Estimates, from a fitted model

Columns: ML-estimated highest phonon frequency [cm⁻¹]; ML-estimated Debye temperature [K]
InGaS2 | 377, 243
NaGaH₂CO₅ | 3116, 438
NiV₂BaO₇ | 970, 362
Ga₀.₈₈In₀.₁₂NO₀.₀₅ | 738, 571
Cu₃NbO₈ | 799, 384
CaNiO5Y2 | 760, 447
FeSr₂C₉N₁₄ | 2160, 364
HfNaSbS | 282, 230